- monoclinic ZrO(CO$_3$) in No. 14: ML-r2SCAN electronic permittivity by r2SCAN 3.7
- tetragonal LiIn$_2$Al$_2$As$_3$S$_2$ in No. 119: ML-r2SCAN electronic permittivity by r2SCAN 7.1
- orthorhombic barium telluride (BaTe$_2$) in No. 58: ML-HSE06, on the structure from r2SCAN+rVV10 electronic permittivity in HSE06 6.7
- triclinic As$_2$OF$_5$ in No. 1: ML-r2SCAN+U and HSE06 electronic permittivity 2.3
- ZnHfN2 in I41/amd: ML-HSE06 electronic permittivity 7.7
- HfTa3TeI7Br4 in R3m: ML-r2SCAN electronic permittivity by r2SCAN 6.2
- cubic ordered Cd$_{0.75}$Zn$_{0.25}$Se in No. 215: ML-HSEsol electronic permittivity 6.1
- hexagonal BaGeSi$_3$O$_9$ in No. 188: ML-r2SCAN electronic permittivity 2.8
- K3AcGdBP2O11 in C2/c: ML-r2SCAN electronic permittivity 2.9
- orthorhombic barium tantalum oxide (BaTa$_2$O$_6$) in No. 62: ML-HSE06, on the structure from r2SCANh electronic permittivity in HSE06 4.3
- monoclinic strontium ytterbium molybdenum oxide (Sr$_2$YbMoO$_6$) in No. 14: ML-HSE06 electronic permittivity 4.8
- monoclinic silver vanadium oxide (AgVO$_3$) in No. 15: ML-r2SCAN electronic permittivity by r2SCAN 4.8
- tetragonal magnesium calcium oxide (Mg$_3$CaO$_4$) in No. 123: ML-HSE06 electronic permittivity 3.2
- rhombohedral ZnAlSbSe in No. 160: ML-r2SCAN and r2SCAN+rVV10 electronic permittivity 8
- monoclinic PrCaSbO in No. 4: ML-r2SCAN electronic permittivity 9
- monoclinic NaFeP$_2$O$_7$ in No. 4: ML-HSE06 electronic permittivity 2.9